Estimates for ideal, clean interfaces

| compound | functional | remark | W_sep [J/m2] |
|---|---|---|---|
| VNi₃(112)/As(0001) stack | ML-r2SCAN+rVV10 | - | 2 |
| CuAl₂(211)/Ru(101̄0) stack | ML-r2SCAN+rVV10 | - | 4.6 |
| P-4m2 AlGaAs2(100) [zincblende (110)] on P42/mnm RuIn3(101) | ML-r2SCAN+rVV10 | - | 1.5 |
| Fm-3m Rb2PbCl6(110) on Fm-3m RbBr(100) | ML-r2SCAN+rVV10 | - | 0.1 |
| P63/mmc NiAs(10-11) on C2/m Nb6C5(021) | ML-r2SCAN+rVV10 | - | 3 |
| Nb₅Se₄(100)/Rb₂SnCl₆(100) stack | ML-r2SCAN+rVV10 | this method failed a lab check: work of separation | 0.2 |
| HfGeO₄(001)/Tl₂PtCl₆(111) stack | ML-r2SCAN+rVV10 | - | 0.3 |
| Pt(111) on Sc-ended ScB2(0001) (aluminium diboride structure) | ML-r2SCAN+rVV10 | this method has passed no lab check, and failed one on pairs that react | 5.5 |
| Ti₅Se₄(110)/TiSb₂(101) stack | ML-r2SCAN+rVV10 | - | 1 |
| Ni₃Si(111)/In(110) stack | ML-r2SCAN+rVV10 | - | 2.3 |
| V₂AlC(0001)/InTaO₄(110) stack | ML-r2SCAN+rVV10 | this method failed a lab check: work of separation | 2.7 |
| ferroelectric orthorhombic ZrO₂(100)/Ba₄As₂O(001) stack | ML-r2SCAN+rVV10 | - | 1.1 |
| NbIr(100)/SrTe(100) stack | ML-r2SCAN+rVV10 | this method failed a lab check: work of separation | 1.7 |
| Pd(100)/LaRh(111) stack | ML-r2SCAN+rVV10 | - | 3.5 |
| LaNi₂(111)/Li₃Sb(111) stack | ML-r2SCAN+rVV10 | this method failed a lab check: work of separation | 1.2 |
| Ag(111)/tetragonal GeO₂(100) stack | ML-r2SCAN+rVV10 | this method failed a lab check: work of separation | 0.7 |
| ThRh₃(110)/HoHg(110) stack | ML-r2SCAN+rVV10 | - | 3.7 |
| Fd-3m LaRh2(100) on Fm-3m Au(100) | ML-r2SCAN+rVV10 | - | 2.8 |
| Ti₃O(101̄1)/V₃Sb(110) stack | ML-r2SCAN+rVV10 | - | 5.1 |
| Fe(110)/Cr₃C₂(101) stack | ML-r2SCAN+rVV10 | - | 5.1 |
| Pt(100)/SnSe(010) (Cmcm) stack | ML-r2SCAN+rVV10 | this method failed a lab check: work of separation | 2.1 |
| ScAl₃(111)/Si₂N₂O(100) stack | ML-r2SCAN+rVV10 | this method failed a lab check: work of separation | 2.9 |
| Ni(100)/Bi₂O₂Se(103) stack | ML-r2SCAN+rVV10 | this method failed a lab check: work of separation | 2 |
| ScGe(001)/PdCoO₂(0001) stack | ML-r2SCAN+rVV10 | - | 4.4 |
| TmIn₃(110)/TbZn(100) stack | ML-r2SCAN+rVV10 | - | 2.4 |
| Cu₃Au(100)/Gd₂BiO₂(103) stack | ML-r2SCAN+rVV10 | - | 1.7 |
| SrRuO₃(010)/WSi₂(110) stack | ML-r2SCAN+rVV10 | - | 2.7 |
| Mo₃Ga(100)/Tl₂PtCl₆(100) stack | ML-r2SCAN+rVV10 | this method failed a lab check: work of separation | 1.8 |
| CsPbCl₃(100)/NaInSe₂(101̄4) stack | ML-r2SCAN+rVV10 | - | 0.5 |
| WP₂(021)/CuAl₂(211) stack | ML-r2SCAN+rVV10 | - | 2 |
| Hf₂Ge(211)/TiB₂(101̄1) stack | ML-r2SCAN+rVV10 | - | 3.5 |
| Fm-3m Pb(100) on Fm-3m LaBi(100) | ML-r2SCAN+rVV10 | - | 0.8 |